Estimates from a network trained on simulations (not calculations)

With an ML model of a dielectric-dependent hybrid+SOC, we obtain for the interface of La0.5Bi0.5Al0.5Sc0.5O3 with PbSnO3, strained to BaZr0.75Sn0.25O3 (001) (remark: this method failed a lab check) a conduction band offset (PbSnO3 relative to La0.5Bi0.5Al0.5Sc0.5O3) of -0.7 eV. Calculations on the interface of β-Ga1.25Al0.75O3 with β-Ga0.75Al1.25O3, strained to β-Al0.5In0.25Ga1.25O3 (010) with an ML model of a dielectric-dependent hybrid+SOC (remark: this method failed a lab check) yield a conduction band offset (β-Al1.25Ga0.75O3 relative to β-Al0.75Ga1.25O3) of 0.5 eV. With an ML model of a dielectric-dependent hybrid+SOC, we obtain for the interface of LaAlO3 with CaSnO3, strained to PbTiO3 (001) (remark: this method failed a lab check) a conduction band offset (CaSnO3 relative to LaAlO3) of -1.1 eV. Calculations on La0.5Bi0.5Al0.75Sc0.25O3/LaAlO3 on SrZrO3(001) with an ML model of a dielectric-dependent hybrid+SOC (remark: this method failed a lab check) yield a conduction band offset (LaAlO3 relative to La0.5Bi0.5Al0.75Sc0.25O3) of 0.9 eV. Calculations on KNbO3/Ba0.5Sr0.5ZrO3 on La0.5Bi0.5LuO3(001) with an ML model of a dielectric-dependent hybrid+SOC (remark: this method failed a lab check) yield a conduction band offset (Ba0.5Sr0.5ZrO3 relative to KNbO3) of 2.3 eV. Calculations on the interface of Sr0.5Pb0.5Hf0.75Ge0.25O3 with SrSn0.75Zr0.25O3, strained to CaZrO3 (001) with an ML model of a dielectric-dependent hybrid+SOC (remark: this method failed a lab check) yield a conduction band offset (SrZr0.25Sn0.75O3 relative to Sr0.5Pb0.5Hf0.75Ge0.25O3) of 0.1 eV. With an ML model of a dielectric-dependent hybrid+SOC, we obtain for the interface of β-Ga0.5Al1.5O3 with β-Ga2O3, strained to β-Al0.5Ga1.5O3 (−201) (remark: this method failed a lab check) a conduction band offset (β-Ga2O3 relative to β-Al1.5Ga0.5O3) of -1.3 eV. Calculations on the interface of SrSn0.25Zr0.75O3 with Ba0.5Ca0.5Zr0.25Hf0.75O3, strained to KTaO3 (001) with an ML model of a dielectric-dependent hybrid+SOC (remark: this method failed a lab check) yield a conduction band offset (Ba0.5Ca0.5Zr0.25Hf0.75O3 relative to SrZr0.75Sn0.25O3) of -0.4 eV. With an ML model of a dielectric-dependent hybrid+SOC, we obtain for β-Al1.25In0.5Ga0.25O3/β-Al0.75In0.25GaO3 on β-Al0.5In0.25Ga1.25O3(001) (remark: this method failed a lab check) a conduction band offset (β-Al0.75In0.25GaO3 relative to β-Al1.25In0.5Ga0.25O3) of 0.0 eV. With an ML model of a dielectric-dependent hybrid+SOC, we obtain for the interface of KSb0.5Ta0.5O3 with PbHf0.25Zr0.75O3, strained to PrScO3 (001) (remark: this method failed a lab check) a conduction band offset (PbZr0.75Hf0.25O3 relative to KTa0.5Sb0.5O3) of -0.3 eV. With an ML model of a dielectric-dependent hybrid+SOC, we obtain for the interface of BiGaO3 with BiAlO3, strained to LaScO3 (001) (remark: this method failed a lab check) a conduction band offset (BiAlO3 relative to BiGaO3) of -0.5 eV. Calculations on the interface of KNbO3 with CaZrO3, strained to PbSnO3 (001) with an ML model of a dielectric-dependent hybrid+SOC (remark: this method failed a lab check) yield a conduction band offset (CaZrO3 relative to KNbO3) of 2.7 eV. With an ML model of a dielectric-dependent hybrid+SOC, we obtain for the interface of β-Al0.25In0.25Ga1.5O3 with β-Al0.75In0.5Ga0.75O3, strained to β-Al0.25Ga1.75O3 (−201) (remark: this method failed a lab check) a conduction band offset (β-Al0.75In0.5Ga0.75O3 relative to β-Al0.25In0.25Ga1.5O3) of 0.1 eV. Calculations on the interface of β-Ga0.75Al1.25O3 with β-Al0.25In0.25Ga1.5O3, strained to β-Al0.5In0.25Ga1.25O3 (−201) with an ML model of a dielectric-dependent hybrid+SOC (remark: this method failed a lab check) yield a conduction band offset (β-Al0.25In0.25Ga1.5O3 relative to β-Al1.25Ga0.75O3) of -0.9 eV. With an ML model of a dielectric-dependent hybrid+SOC, we obtain for β-Al1.5Ga0.5O3/β-AlGaO3 on β-Ga2O3(001) (remark: this method failed a lab check) a conduction band offset (β-AlGaO3 relative to β-Al1.5Ga0.5O3) of -0.4 eV. Calculations on the interface of β-Ga1.75In0.25O3 with β-Ga1.5In0.5O3, strained to β-Al0.25In0.5Ga1.25O3 (001) with an ML model of a dielectric-dependent hybrid+SOC (remark: this method failed a lab check) yield a conduction band offset (β-In0.5Ga1.5O3 relative to β-In0.25Ga1.75O3) of -0.1 eV.